# Machine-learning estimates

With ML-DFT-r2SCAN, we obtain for NbCs$_2$Sb$_2$F$_{12}$ in P-62c an estimated band gap E$_g$ of 1.04 eV. With ML-DFT-HSE06, we obtain for a missing Se atom in beryllium selenide in F-43m (remark: further charges may be stable) a charge-state transition level (0/+) referenced to the VBM of 2.02 eV. Calculations on BeGaAsTe in R3m (temperature: 300) with ML-DFT-r2SCAN yield a κ$_L$ (avg., isotopically pure, 300 K, r2SCAN-BTE) of 48 W/mK. With ML-DFT-r2SCAN, we obtain for Th3Si3Se5N4 in P63/mcm a bulk modulus B of 53 GPa. Calculations on P63/mmc Mg(10-11) on I4/mcm BaTe2(101) with ML-r²SCAN+rVV10 (remark: this method failed a lab check) yield a work of separation per unit area of 1.24 J/m². Calculations on Al$_5$PdBa$_6$ in Cmmm with ML-DFT-r2SCAN yield a ΔH$_f$ of -0.22 eV atom⁻¹. With ML-DFT-HSE06, we obtain for K2CsCrF6 in Fm-3m a high-frequency dielectric constant of 2.10. With ML-DFT-r2SCAN, we obtain for lanthanum orthoantimonate in P-1 a conduction-band effective mass of 0.59 m₀. Calculations on Ni$_2$B on BeTe(110) with ML-DFT-r2SCAN yield an interfacial energy of 1.53 J/m². Calculations on the (100) facet of MoCaS$_4$ in I4$_1$/amd (from the bulk band edges) with ML-DFT-r2SCAN yield an E$_{vac}$ − E$_{VBM}$ of 6.57 eV. Calculations on TiY$_2$N$_2$ in R-3m with ML-DFT-PBEsol yield an electrical resistivity at 300 K of 33.1 μΩ cm. With an ML model of a learned potential, we obtain for amorphous Si85Sc15 oxide a ρ of 2.33 g/cm3. With ML-DFT-r2SCAN, we obtain for the Pt(Be) alloy at 450 K a ΔG$_{seg}$ at grain boundaries of -0.41 eV. With ML-r²SCAN+rVV10 with HSE06 band edges, we obtain for P replacing S in strontium sulfide in Fm-3m (remark: further charges may be stable) a charge-state transition level (0/+) referenced to the VBM of 0.63 eV. Calculations on the (01-18) facet of MnNa$_2$SrPHF$_4$ in R-3m with ML-DFT-r2SCAN yield a γ$_{surf}$ of 0.46 J/m². With ML-r²SCAN with hybrid band edges, we obtain for a-ZrO$_{1.45}$N$_{0.36}$/Ge (remark: a learned potential made the glass; this method failed a lab check) an E$_c$(Zr$_1$O$_{1.45}$N$_{0.36}$) - E$_c$(Ge) of 1.60 eV. Calculations on P replacing Si in Pr$_5$Si$_2$O$_{17}$Se$_3$F in P-1 with ML-r²SCAN with HSE06 band edges (remark: further charges may be stable; 4f levels left out) yield a charge-state transition level (-/0) referenced to the VBM of 3.90 eV. Calculations on Gd$_2$La$_2$SeSF$_8$ in P-1 with ML-DFT-r2SCAN yield a conduction-band effective mass of 14.1 m₀. With ML-DFT-r2SCAN, we obtain for the Mo(Mn) alloy at 900 K a ΔG$_{seg}$ at grain boundaries of -0.37 eV. With ML-r²SCAN+rVV10, we obtain for the CoAl(110)–Mo-terminated SrMoO$_3$(001) interface (remark: this method failed a lab check) an interface separation energy of 2.23 J/m². Calculations on Na$_3$RbH$_4$ in P-3 with ML-r²SCAN+rVV10 (remark: without LO-TO splitting) yield a top zone-centre optical mode of 1046 cm⁻¹. With ML-DFT-HSE06, we obtain for N on the Lu site in InLuN$_2$ in I-42d (remark: further charges may be stable) a charge-state transition level (-/0) referenced to the VBM of 1.89 eV. With ML-DFT-r2SCAN, we obtain for potassium octafluorotantalate in C2/c an effective mass of holes of 24.4 m₀. Calculations on InAs/In0.3125Ga0.6875As on CdTe(110) with ML-HSE06 + spin-orbit coupling (remark: this method failed a lab check) yield an E$_v$(InAs) - E$_v$(In$_{0.3125}$Ga$_{0.6875}$As) of -0.23 eV. Calculations on Ta5MnFe4 in P4/mmm with ML-DFT-r2SCAN yield an electrical resistivity at 300 K of 25.7 μΩ cm. Calculations on P4/mmm FePt(001) on P-4m2 AlGaAs2(100) [zincblende (110)] with ML-r²SCAN+rVV10 with HSE06 band edges (remark: this method failed a lab check) yield an n-SBH of 0.85 eV. Calculations on the interchange of one Ir atom and one Pd atom in IrPd$_2$Ca$_2$ in Ima2 (charge: 0) with ML-DFT-r2SCAN yield a formation energy of a close antisite pair of 0.33 eV. Calculations on SnAg$_2$Ba$_3$ in P-3m1 with ML-DFT-r2SCAN yield a ΔH$_f$ of -0.46 eV atom⁻¹. Calculations on the Al$_{0.5}$Ga$_{0.5}$N/In$_{0.0625}$Al$_{0.9375}$N heterojunction, pseudomorphic on GaN(0001) with ML-HSE06 + spin-orbit coupling (remark: this method failed a lab check) yield an E$_c$(In$_{0.0625}$Al$_{0.9375}$N) - E$_c$(Al$_{0.5}$Ga$_{0.5}$N) of 0.40 eV. With ML-r²SCAN with HSE06 band edges, we obtain for TiCu$_2$Al on CdZnTe$_2$(001) (remark: this method failed a lab check) an n-SBH of 0.60 eV. Calculations on Al$_5$NiSc$_3$ in P-62m with ML-DFT-r2SCAN yield an estimated band gap E$_g$ of 0.00 eV. Calculations on Ag on the O site in AgLa$_3$O$_6$ in P2/m with ML-r²SCAN with HSE06 band edges (remark: further charges may be stable) yield a charge-state transition level (0/+) referenced to the VBM of 1.62 eV.